SrCuScSe3 (P2_1/m), lanthanum substitutional on strontium (La(Sr)) / ML-DFT-HSE06 (remark: further charges may be stable) / (+/0) donor level above the valence band: 1.3 eV
interface between Y2Au and ZnO (0001) / ML-r2SCAN with HSE06 band edges (remark: this method failed a lab check) / φBn: -0.2 eV
SnSb (R3m), (0001)-oriented surface / ML-r2SCAN+rVV10 / E_surf: 0.2 J m⁻²
CaAuMg (P-62m) / ML-DFT-r2SCAN / predicted VBM–CBM gap: 0.0 eV
AgCdAlSe3 (C222_1), (0 1 1)-oriented surface / ML-r2SCAN+rVV10 / IP: 5.9 eV
Na3NbO4 (I-43m), Na on O's site / ML-DFT-HSE06 (remark: further charges may be stable) / (+/0) donor level above the valence band: 4.3 eV
AgBiS (Pnma), (210) surface / ML-r2SCAN+rVV10 / E_surf: 0.4 J m⁻²
Sr6Bi2Ga4O15 (C2), Li on Sr's site / ML-DD-RSH-CAM (remark: further charges may be stable) / (0/-) acceptor level above the valence band: 1.5 eV
Ca5Zn4 (C2/m), (1 1 0)-oriented surface / ML-r2SCAN+rVV10 / vacuum work function: 2.8 eV
La2SmGdO6 (C2), (2 0 -3)-oriented surface, from the bulk band edges / ML-DFT-HSE06 (remark: 4f levels left out) / IP: 5.7 eV
Ge2Nb2O7 (C2/m), (11-1) surface, from the bulk band edges / ML-DFT-HSE06 / IP: 7.1 eV
Ag3GeCl2F6 (C2/m) / ML-DFT-r2SCAN / predicted VBM–CBM gap: 0.0 eV
Ag2CdO4 (I4_1/a), palladium substitutional on cadmium (Pd(Cd)) / ML-DFT-HSE06 (remark: further charges may be stable) / (+/0) donor level above the valence band: 1.0 eV
Co83Zr10Fe7 metallic glass (at.%) / ML-DFT-r2SCAN (remark: a learned potential made the glass; the modulus is about 15% above a fully relaxed glass's) / Young's modulus of elasticity: 148 GPa
a-Si0.83Mg0.1B0.07O0.477N0.925 / ML-r2SCAN+rVV10 (remark: a learned potential made the glass) / Young's modulus of elasticity: 183 GPa
Li6CaCeO6 (P-31c), (0001)-oriented surface, from the bulk band edges / ML-DFT-r2SCAN / IP: 4.2 eV
La3TeS2 (P-3m1), (10-13) surface / ML-r2SCAN+rVV10 / vacuum work function: 2.7 eV
a-Ge2Sb23Te45Se30 (at.%) / ML-r2SCAN+D3 (remark: a learned potential made the glass) / formation energy per atom: 0.0 eV per atom
a-Ti0.6Ga0.4O1.8/MoTe2 monolayer interface / ML-r2SCAN with hybrid band edges (remark: a learned potential made the glass; this method failed a lab check) / conduction band offset (Ti0.6Ga0.4O1.8 minus MoTe2): 0.3 eV
Co2Sn3Se3 (R-3), neutral Se vacancy, Se-rich / ML-DFT-r2SCAN / E_form: 3.2 eV
Y6CuAg5 (Immm) / ML-DFT-r2SCAN / predicted VBM–CBM gap: 0.0 eV
PdBa (P6_3/mmc), (10-10)-oriented surface / an ML model of the study of adsorption in HSE06+D4 (starting from r2SCAN's structures) / HSE06-D4 adsorption energy of OH: -1.4 eV
C11H12P2O2 (I4_1/a) / ML-r2SCAN+rVV10 / formation energy from the elements: -0.2 eV per atom
Hf10In3Sb3 (P-62m), (0001) surface / an ML model of the study of adsorption in HSE06+D4 (starting from r2SCAN's structures) / HSE06+D4 adsorption energy of fluorine: -3.2 eV